Machine-learning estimates, not calculations

At the ML-estimated r2SCAN+rVV10 level, a Ti(0001) coating on VC(001) (remark: this method has passed no lab check, and failed one on pairs that react) shows a work of separation of 4.47 J/m².
At the ML-estimated r2SCAN+rVV10 level, a Pt(001) coating on PtSi(011) (remark: this method has passed no lab check, and failed one on pairs that react) shows a work of separation of 4.04 J/m².
According to ML-estimated r2SCAN+rVV10, the hexagonal MoTe2(0001)/rhombohedral B6As(0001) interface has a work of separation of 0.88 J/m².
At the ML-estimated r2SCAN+rVV10 level, R-3m NaRhO2(0001) on P42/nmc HfO2(101) shows a work of separation of 0.78 J/m².
At the ML-estimated r2SCAN+rVV10 level, Cmcm LaRh(111) on P4/mmm TiAl(110) shows a work of separation of 2.8 J/m².
According to ML-estimated r2SCAN+rVV10, the face-centered cubic Ag(100)/rhombohedral RbTbSe2(11-20) interface (remark: this method failed a lab check: work of separation) has a work of separation of 0.85 J/m².
At the ML-estimated r2SCAN+rVV10 level, the double perovskite Ca3WO6(001)/orthorhombic SiSe2(110) interface shows a work of separation of 0.37 J/m².
At the ML-estimated r2SCAN+rVV10 level, the cubic CsF(100)/tetragonal SrS2(001) interface shows a work of separation of 0.21 J/m².
At the ML-estimated r2SCAN+rVV10 level, the cubic CoAl(100)/hexagonal Nd(0001) interface shows a work of separation of 4.06 J/m².
At the ML-estimated r2SCAN+rVV10 level, NiAl(110) on OsB2(110) (ruthenium diboride structure) (remark: this method has passed no lab check, and failed one on pairs that react) shows a work of separation of 3.46 J/m².
According to ML-estimated r2SCAN+rVV10, the cubic TaN(100)/rhombohedral KLaO2(0001) interface (remark: this method failed a lab check: work of separation) has a work of separation of 0.29 J/m².
According to ML-estimated r2SCAN+rVV10, the cubic ZrN(100)/cubic LaPb3(110) interface has a work of separation of 1.22 J/m².
At the ML-estimated r2SCAN+rVV10 level, the hexagonal Tc(0001)/cubic LiBr(110) interface (remark: this method failed a lab check: work of separation) shows a work of separation of 0.74 J/m².
According to ML-estimated r2SCAN+rVV10, the CaF2-type NiSi2(110)/rhombohedral PtTe(0001) interface has a work of separation of 0.71 J/m².
At the ML-estimated r2SCAN+rVV10 level, the hexagonal AlB2(10-11)/cubic TaN(100) interface shows a work of separation of 2.33 J/m².
At the ML-estimated r2SCAN+rVV10 level, the cubic CuCl(110)/α-GaF3(01-12) interface shows a work of separation of 0.49 J/m².
At the ML-estimated r2SCAN+rVV10 level, an AgMg(110) coating on corundum-type In2O3(11−20) (remark: this method failed a lab check: a work of adhesion's change between two substrates) shows a work of separation of 1.75 J/m².
According to ML-estimated r2SCAN+rVV10, the cubic Ta3Al2C(110)/hexagonal MoC(11-20) interface has a work of separation of 4.19 J/m².
According to ML-estimated r2SCAN+rVV10, the MAX-phase Zr2InN(0001)/hexagonal HfB2(0001) interface has a work of separation of 7.81 J/m².
At the ML-estimated r2SCAN+rVV10 level, the hexagonal Mo2GaC(10-10)/orthorhombic Ag2GeS3(010) interface (remark: this method failed a lab check: work of separation) shows a work of separation of 1.11 J/m².
According to ML-estimated r2SCAN+rVV10, the tetragonal FePd(001)/rhombohedral B13C2(0001) interface has a work of separation of 4.49 J/m².
According to ML-estimated r2SCAN+rVV10, the TaN(10-10) (P-62m)/MAX-phase Ti2GaN(0001) interface has a work of separation of 6.08 J/m².
At the ML-estimated r2SCAN+rVV10 level, the body-centered cubic Li(110)/tetragonal ScVO4(110) interface (remark: this method failed a lab check: work of separation) shows a work of separation of 1.7 J/m².
According to ML-estimated r2SCAN+rVV10, Fm-3m Rh(110) on Fd-3m LaNi2(100) has a work of separation of 4.32 J/m².